Estimated by a model fitted to DFT

| crystal | theory | remark | work of interfacial separation [J m-2] |
|---|---|---|---|
| Zr(0001)/CoAsS(010) | surrogate r²SCAN+rVV10 | this method failed a lab check: work of separation | 3.46 |
| Cu$_{2}$O(111)/6H SiC(0001)B | surrogate r²SCAN+rVV10 | - | 2.27 |
| MgAg(111)/OsAl$_{2}$(101) | surrogate r²SCAN+rVV10 | this method failed a lab check: work of separation | 2.56 |
| Immm Nb3B4(001) on C2/m CuAl(10-1) | surrogate r²SCAN+rVV10 | - | 3.75 |
| Cmcm BaPd(010) on P4/mmm Ca3BN3(110) | surrogate r²SCAN+rVV10 | this method failed a lab check: work of separation | 0.76 |
| ZnGa$_{2}$Se$_{4}$(100)/ZnGeAs$_{2}$(100) | surrogate r²SCAN+rVV10 | - | 0.79 |
| MgS(100)/ZnTe(110) | surrogate r²SCAN+rVV10 | - | 0.23 |
| CaF$_{2}$(111)/LiBr(110) | surrogate r²SCAN+rVV10 | - | 0.34 |
| R-3m SmSI(0001) on I-42d CuPN2(100) | surrogate r²SCAN+rVV10 | - | 0.38 |
| Ni(100)/SiS$_{2}$(110) | surrogate r²SCAN+rVV10 | this method failed a lab check: work of separation | 1.35 |
| Ga$_{2}$Te$_{5}$(101)/Ga$_{2}$AsP(112) [zincblende (110)] | surrogate r²SCAN+rVV10 | - | 0.88 |
| TaB(111)/RbSmO$_{2}$(10$\bar{1}$1) | surrogate r²SCAN+rVV10 | this method failed a lab check: work of separation | 0.66 |
| MgPd(111)/Ho(0001) | surrogate r²SCAN+rVV10 | - | 3.18 |
| CsHgF$_{3}$(110)/MgF$_{2}$(110) | surrogate r²SCAN+rVV10 | - | 1.06 |
| SrSn(010)/CuAu(001) | surrogate r²SCAN+rVV10 | - | 1.78 |
| Rb$_{2}$TeCl$_{6}$(111)/Ba$_{3}$Nb$_{2}$O$_{8}$(0001) | surrogate r²SCAN+rVV10 | - | 0.31 |
| Fm-3m Ni(100) on Pnma MoO3(100) | surrogate r²SCAN+rVV10 | this method failed a lab check: work of separation | 1.56 |
| IrSi(011)/ZnF$_{2}$(101) | surrogate r²SCAN+rVV10 | this method failed a lab check: work of separation | 0.9 |
| Ho$_{2}$O$_{2}$Se(0001)/BP(111)B | surrogate r²SCAN+rVV10 | - | 1.24 |
| Ir(110)/ZrSi$_{2}$(010) | surrogate r²SCAN+rVV10 | - | 6.06 |
| I-4 Zr3Te(100) on Pmc21 AlInN2(100) [wurtzite (11-20)] | surrogate r²SCAN+rVV10 | this method failed a lab check: work of separation | 3.17 |
| K$_{2}$PtS$_{2}$(001)/KCl(100) | surrogate r²SCAN+rVV10 | - | 0.28 |
| R-3c GaF3(10-14) on P3121 GeO2(01-11) | surrogate r²SCAN+rVV10 | - | 1.4 |
| ZrRu(110)/TaIr$_{3}$(111) | surrogate r²SCAN+rVV10 | - | 5.1 |